Rough figures, taken from calculations and perturbed at random

- SnO2, Na interstitial carrying total charge +1, rutile: approximate r2SCAN migration barrier (along [0 0 1]) 0.16 eV
- bulk 2H-WSe2, 1NN complex of Ta occupying one W site with a single O atom replacing Se: approximate HSE06 binding energy of the 0 complex 0.61 eV
- rhombohedral LaAlO3, Mg on Al's site: approximate HSE06 (+1/0) level measured from the valence band maximum 0.08 eV
- zinc-blende AlAs, complex of substitutional Be on the Al sublattice and a V_Al vacancy: approximate HSE06 (remark: Be_Al–v_Al can rearrange into a lower defect; v_Al can rearrange into a lower defect) fixed-charge binding energy (q = -4) -0.85 eV
- polar orthorhombic HfO2, V_Hf vacancy next to an O vacancy: approximate HSE06 (remark: the host may rearrange around v_Hf–v_O(0)) transition level above valence band (0/-2) 1.79 eV
- monoclinic ZrO2, Cl replacing an O atom: approximate HSE06 (remark: the host may rearrange around Cl_O(+3)) transition level for +3/+1 relative to the VBM 0.53 eV
- quartz-type GeO2, complex of a N_O substitution and substitutional N on the O sublattice: approximate HSE06 binding energy (positive if they attract) (between neutral defects) 1.29 eV
- alpha-quartz SiO2, S on the O site paired with substitutional Zr on the Si sublattice: approximate HSE06 energy of the 0/-1 transition above the valence band top 7.18 eV
- corundum (Al2O3), C_Al-Ti_Al pair: approximate HSE06 (remark: C_Al–Ti_Al(0) has rearranged away from the named sites) location of ε(+2/0) above the valence band edge 4.18 eV
- bixbyite Y2O3, Li_i^+1: approximate HSE06 diffusion barrier (in all three dimensions) 1.06 eV
- BeO in P63mc, F interstitial, q = -1, wurtzite: approximate HSE06 migration barrier (within the (0 0 1) plane) 0.1 eV
- ZrN in Fm-3m, interstitial B, rock-salt: approximate r2SCAN migration barrier (in all three dimensions) 2.42 eV